Machine-learning estimates for possibly hypothetical materials.

formula	symmetry	method	remark	estimated band gap [eV]
orthorhombic NbSi3AgPdO10	Cmce	ML-DD-RSH-CAM with spin-orbit coupling	-	5.0
orthorhombic CaBiFeO4	Cmcm	ML-hybrid DFT (HSE06)	-	2.9
rhombohedral Be3CS	R-3	ML-hybrid DFT (HSE06)	-	2.2
triclinic GeAs2O7	P1	ML-HSEsol	-	4.6
monoclinic ZnIn2O3(O2)	C2/m	ML-hybrid DFT (HSE06)	-	2.6
cubic Ba2NdNbS6	Fm-3m	ML-hybrid DFT (HSE06)	4f levels left out	1.0
triclinic MnV4O12	P1	ML-hybrid DFT (HSE06)	-	2.9
orthorhombic CaScCu5Sb4	Pmmm	ML-hybrid DFT (HSE06)	-	0.0
orthorhombic SrBaCrF7	Pnma	ML-hybrid DFT (HSE06)	-	6.0
monoclinic Na5Y6AlAg2Se6S8	Cm	ML-hybrid DFT (HSE06)	-	2.5
orthorhombic Pb15TiO17	Pmm2	ML-hybrid DFT (HSE06)	-	2.3
HfRu2O3F6	Cm	ML-hybrid DFT (HSE06)	-	1.8
La4In4CuNiSe6	C2/m	ML-hybrid DFT (HSE06)	-	0.0
triclinic Ca3Ni2PbSi3O15	P-1	ML-hybrid DFT (HSE06)	-	1.9
triclinic C20Au44Li2Se4	P-1	ML-hybrid DFT (HSE06)	-	0.0
monoclinic WMo2O7	P21	ML-hybrid DFT (HSE06)	-	0.4